Estimates, from a fitted model

# ML-estimated Debye temperature θ_D [kelvin]; ML-estimated heat of formation [eV per atom]
Ce11Al9Ni4: 233 -0.50
Ca3Mo2(GeO4)3: 503 -2.5
Nb0.24Hf0.76: 153 -0.06
NdVSb (P6_3/mmc): 246 -0.79
La2V3Cu9As7: 291 -0.50
SrVH3O5: 373 -2.0
AgGeInTe4: 164 -0.22
YbHgGa4: 220 -0.34
Ni3S0.8O1.2: 394 -0.64
LaFeAsO0.9F0.1: 315 -2.0
CeP2Rh2: 356 -1.2
SrOs2 (P6_3/mmc): 207 0.13
Mn0.08Co0.92Te1.88: 262 -0.26
GdZr4P2: 319 -1.1
NdRu4In12: 245 -0.27
HfMnTe3: 169 -0.79
BaDy4As2NiO13: 407 -2.9
Sr3CdPtS6: 264 -1.5
DyGe6Zn: 309 -0.26
YbPPt: 227 -1.3
BaSi3P: 379 -0.52
ScVAs: 390 -1.0
Sr2Mn2CuAs1.9P0.1O2: 261 -1.5
LiTaN2: 442 -1.2
Si3Sb2Pt (P1): 337 -0.26
LaIn2: 218 -0.58
Sm2MgPd2: 209 -0.75
Zr6H2O13 (C2/m): 518 -3.4
Sr2Ge4Pd5: 281 -0.71
LaOs4As11.3Sb0.7: 353 -0.41
Ti2Zr3In2N3: 433 -1.3
Pt1.6Rh0.4 (Pm-3m): 258 0.02